ML-r²SCAN gives Mg₂Al₂O₅ (space group Cm) (at 300 K) an isotopically pure lattice thermal conductivity of 17.1 W/(m K).
ML-HSE06 gives Cu₃ScO₆ (space group P6₃mc) an electronic permittivity of 9.1.
ML-r2SCAN+rVV10 predicts that Fr₃Rb₂LuCdTe₅ (space group Cmcm) has a bulk modulus of 16.6 GPa.
ML-r2SCAN+rVV10 gives amorphous La69Fe31 oxynitride with 6% N (remark: a learned potential made the glass) a formation energy of -3.17 eV/atom.
ML-r²SCAN gives NdTaO₄ (neodymium tantalate) (space group P4₁22) (at 300 K) an isotopically pure lattice thermal conductivity of 3.7 W/(m K).
ML-r²SCAN gives Cu₃Ni/amorphous HfO₂ (remark: a learned potential made the glass; this method failed a lab check) an effective work function of 4.12 eV.
ML-RPBE gives the Hf₆N₅(131) surface (space group C2/m) an adsorption energy of H by RPBE of -0.37 eV.
ML-HSE06 predicts that C on N's site in Ga7AlN8 (space group F-43m) (remark: further charges may be stable) has a transition level above valence band (0/-1) of 1.01 eV.